# Predictions of a model fitted to DFT for materials that may not exist (not first-principles results)

[ML-r2SCAN+rVV10 with HSE06 band edges] ZrGeTe4 [Cmc21], nitrogen-for-tellurium substitution (remark: further charges may be stable): (0/-1) acceptor level above the valence band = 0.0 eV
[ML-r2SCAN meta-GGA] aluminum [P63/mmc], Sn in dilute solid solution: impurity solution energy relative to its pure element = 1.1 eV
[ML-r2SCAN meta-GGA] erbium phosphate (1 0 1) surface [I41/amd], from the bulk band edges (remark: 4f levels left out): IP = 5.8 eV
[ML-r2SCAN+U] Ba3U2VO9 [P31m]: modulus of rigidity (G) = 58 GPa
[ML-r2SCAN meta-GGA] Ir5Pt2 [R-3m], (0001) surface: E_vac − EF = 5.5 eV
[ML-r2SCAN+rVV10 with HSE06 band edges] monolayer GaTe on PdTe2 (remark: this method failed a lab check): ΦBn = 1.0 eV
[ML-r2SCAN meta-GGA] silicon scandium yttrium oxide glass (Sc/(Si+Sc+Y) = 0.26, Y/(Si+Sc+Y) = 0.1) (remark: a learned potential made the glass): estimated electronic band gap taking tail states into account = 4.4 eV
[ML-r2SCAN meta-GGA] ZnS(110)/ScNi2 interface: energy per unit interface area = -0.2 J/m^2